These calculated values have been blurred a little, so none is exact

Formula & Symmetry & System & Method & Remark & Result \\
\hline
AlN & P63mc & interstitial B atoms, q = +3, wurtzite & approximate r2SCAN & - & hopping barrier for long-range diffusion (within the (0 0 1) plane) 1.3 eV \\
wurtzite GaN & - & S on N's site next to Sn on Ga's site & approximate HSE06 & at or just beyond a band edge in HSE06 & distance of the +1/0 level below the conduction band -0.37 eV \\
tetragonal SrTiO3 & - & vacancy of O next to a vacancy of O & approximate HSE06 & sensitive to the host's soft mode; the perfect host can distort, which the reference lacks; v_O–v_O(+4) may not be converged & energy released by the reaction v_O(+2) + v_O(+2) → v_O–v_O(+4) -0.12 eV \\
alpha-Al2O3 & R-3c & complex of fluorine substituting for oxygen and magnesium at an aluminum site & approximate HSE06 & - & binding energy evaluated at the valence band's top 0.41 eV \\
C & Fd-3m & nearest-neighbor pair of a carbon vacancy and beryllium substituting for carbon & approximate HSE06 & Be_C–v_C(-3) may not be converged & binding energy of the -3 complex 1.26 eV \\
cassiterite (SnO2) & - & N on O's site next to Sb on Sn's site & approximate HSE06 & N_O–Sb_Sn(+6) may not be converged; the host may rearrange around N_O–Sb_Sn(+6) & thermodynamic charge transition level (+6/+1) from the valence band 0.91 eV \\
cubic BN & - & S occupying one N site and the C_B substitutional defect side by side & approximate HSE06 & C_B–S_N(-2) can rearrange into a lower defect; C_B–S_N(-2) has rearranged away from the named sites; C_B–S_N can rearrange into a lower defect & binding energy with the Fermi level at the conduction band's bottom 1.75 eV \\
4H-SiC & - & interstitial Co atom, q = +1, unpaired electrons: 2 & approximate r2SCAN & - & energy barrier for diffusion (excluding formation) (within the (0 0 1) plane) 1.92 eV \\
Y2O3 & - & Cl_O–V_O pair, q = +3, bixbyite & approximate HSE06 & - & migration barrier (in all three dimensions) 2.1 eV \\
monoclinic HfO2 & P21/c & one S atom in place of a host O atom and Ta occupying one Hf site on neighbouring sites & approximate HSE06 & a level of S_O–Ta_Hf may be missing & binding energy of the complex formed via S_O(0) + Ta_Hf(+1) → S_O–Ta_Hf(+1) -0.24 eV \\
A-La2O3 & - & nearest-neighbour pair of the Hf-on-La substitution and one H atom in an interstitial position & approximate HSE06 & - & transition level for +2/0 relative to the VBM 2.83 eV \\
HfZrO4 & Pc & nearest-neighbour configuration of a single Sr atom replacing Hf and the La_Zr substitutional defect, an ordered alloy & approximate HSE06 & - & binding energy (positive if they attract) (between neutral defects) 0.04 eV \\